Learned estimates of DFT results for materials that may not exist (not first-principles results)

* Hf2SnO5 (Amm2), (010) surface plane, from the bulk band edges: ML-r2SCAN meta-GGA ionization energy 5.31 eV
* Hg2CdS3 (Cmc2_1), Li_{Cd} center, defect formation energy minimized over growth conditions: ML-r²SCAN with HSE06 band edges (remark: further charges may be stable) formation energy with Fermi level in mid gap 0.39 eV
* PdSn4 on 3C-SiC(001): ML-r2SCAN meta-GGA interface energy 1.46 J/m²
* W(110) on ZnF2(100) (rutile structure): ML-r²SCAN+rVV10 (remark: this method failed a lab check) work of separation 1.57 J/m²
* β-Al0.25In0.25Ga1.5O3/β-AlIn0.25Ga0.75O3 on β-Ga2O3(010): an ML model of a dielectric-dependent hybrid + SOC (remark: this method failed a lab check) electron barrier from the first layer into the second 0.63 eV
* InPt6Ga12 (R-3m): ML-r2SCAN meta-GGA formation energy -0.52 eV per atom
* ScN (Fm-3m), (100) surface: ML-r2SCAN meta-GGA ionization energy 3.69 eV
* NdZr2TeN3 (P-1), (10-2) surface plane: ML-r²SCAN+rVV10 (remark: 4f levels left out) ionization energy 4.45 eV
* Hf(0001)–single-layer HfSe2 interface: ML-r²SCAN+rVV10 unrelaxed work of separation 1.97 J/m²
* Th2OS (R-3m), (10-11) surface plane: ML-r2SCAN meta-GGA work function 2.79 eV
* amorphous Al50As50 oxynitride with 5% N: an ML model of a learned potential density 3.37 g/cm³
* trigonal SrGeTeO6(11-22)/trigonal CaMg2As2(0001) interface: ML-r²SCAN+rVV10 (remark: this method failed a lab check) work of separation 1.57 J/m²
* Pb(001) on MgGa2O4(001) (spinel structure): ML-r²SCAN+rVV10 with HSE06 band edges electron barrier 1.33 eV
* CoMo4P2N3 (Immm), (010) surface plane: ML-r2SCAN meta-GGA work function 4.43 eV
* Ti3Ge (Pm-3n), interstitial titanium (Ti_{i}) diffusion, path: the easiest: ML-r²SCAN on a learned potential's paths migration barrier 0.08 eV
* β-Al1.5Ga0.5O3/β-AlIn0.5Ga0.5O3 heterojunction, (−201) orientation, at the in-plane lattice constant of β-AlGaO3: an ML model of a dielectric-dependent hybrid + SOC (remark: this method failed a lab check) electron barrier from the first layer into the second -1.11 eV
* Pt(001)/BaO-ended BaZrO3(001) interface: ML-r²SCAN+rVV10 (remark: this method failed a lab check) work of separation 1.32 J/m²
* InAsO3 (P2_1), (001) surface plane: ML-r2SCAN meta-GGA ionization energy 6.29 eV
* La12Ta2V9NO48 (Cmc21): ML-r²SCAN, quasi-harmonic to first order mean linear thermal expansion at 300 K by r2SCAN 6.4 10⁻⁶/K
* La2Al12Zn2Au (I-4m2): ML-r2SCAN meta-GGA estimated band gap 0.00 eV
* lanarkite-type Pb2MoO5: ML-r2SCAN meta-GGA electron effective mass 1.30 electron masses
* In0.4375Al0.5625As0.375P0.625/Si0.3125Ge0.6875 on Ge(110): ML-HSE06 + SOC (remark: this method failed a lab check) electron barrier from the first layer into the second -0.12 eV
* (SnO2)0.5(Al2O3)0.19(ZnO)0.31 glass: ML-r²SCAN+rVV10 (remark: a learned potential made the glass) Young's modulus 131 GPa
* SnB2O4 (Pbcm): ML-HSE06, on the structure from r²SCAN+U electronic permittivity 3.67